Estimated by a model fitted to DFT

Within estimated DFT-HSE06, the complex formed by a C interstitial and a vanadium interstitial in beta-silicon nitride (remark: shallow levels aren't counted) is found to have a transition level above valence band (+2/+1) of 1.39 eV. The (Ga_C–N_C) defect complex in 4H-silicon carbide was studied in ML-estimated DFT-HSE06, where its binding energy (positive if they attract) (between neutral defects) equals 2.71 eV. The (As_Te–P_Te) defect complex in cadmium telluride was studied in ML-predicted DFT-HSE06, where its binding energy (positive if they attract) (As_Te(+1) + P_Te(-1) → As_Te–P_Te(0)) equals 0.59 eV. Within estimated DFT-HSE06, the (Si_Hf–N_i) defect complex in HZO (Pc) (chemically ordered alloy) is found to have a binding energy (positive if they attract) (Fermi level at the conduction band's bottom) of -0.22 eV. Interstitial Fe next to interstitial Li in wurtzite ZnO (P63mc) was studied in ML-estimated DFT-HSE06, where its binding energy (positive if they attract) (Fermi level at the conduction band's bottom) equals 0.1 eV. The (Al_Ca–O_F) defect complex in cubic calcium fluoride was studied in surrogate DFT-HSE06, where its binding energy (positive if they attract) (Al_Ca(+1) + O_F(0) → Al_Ca–O_F(+1)) equals 0.55 eV. Within ML-predicted DFT-HSE06, the (V_C–Mn_i) defect complex in diamond (carbon) (remark: shallow levels aren't counted) is found to have a transition level above valence band (+2/+1) of 0.54 eV. Within ML-predicted DFT-HSE06, La on Hf's site next to interstitial K in HfO2 (Pca21) is found to have a binding energy (positive if they attract) (La_Hf(-1) + K_i(+1) → La_Hf–K_i(0)) of 0.36 eV. Within surrogate DFT-HSE06, the complex formed by W substituting for B and a vanadium interstitial in h-boron nitride (P63/mmc) (remark: shallow levels aren't counted) is found to have a transition level below conduction band (0/-1) of 0.57 eV. Within estimated DFT-HSE06, Si on Al's site next to interstitial C in wurtzite AlN (P63mc) (remark: shallow levels aren't counted) is found to have a transition level above valence band (0/-1) of 3.32 eV. Within estimated DFT-HSE06, the (Be_Ga–N_As) defect complex in CuAu-I ordered InGaAs2 (P-4m2) (chemically ordered alloy) is found to have a binding energy (positive if they attract) (Fermi level at mid-gap) of 0.03 eV. The (Ni_i–Ni_i) defect complex in magnesium oxide was studied in estimated DFT-HSE06, where its binding energy (positive if they attract) (Fermi level at the conduction band's bottom) equals 0.54 eV. The (Ti_In–Be_i) defect complex in c-indium oxide was studied in ML-estimated DFT-HSE06, where its binding energy (positive if they attract) (Ti_In(+1) + Be_i(+2) → Ti_In–Be_i(+3)) equals -0.51 eV. Ga on Si's site next to Na on Si's site in α-quartz SiO2 (P3221) was studied in ML-estimated DFT-HSE06, where its binding energy (positive if they attract) (Ga_Si(-1) + Na_Si(-1) → Ga_Si–Na_Si(-2)) equals 0.26 eV. The (C_N–Lu_Ga) defect complex in gallium nitride was studied in estimated DFT-HSE06 (remark: shallow levels aren't counted), where its transition level above valence band (+5/+3) equals 0.01 eV. Within ML-predicted DFT-HSE06, Cd on Zr's site next to Zn on Si's site in ZrSiO4 (I41/amd) is found to have a binding energy (positive if they attract) (Cd_Zr(-2) + Zn_Si(-2) → Cd_Zr–Zn_Si(-4)) of -1.32 eV.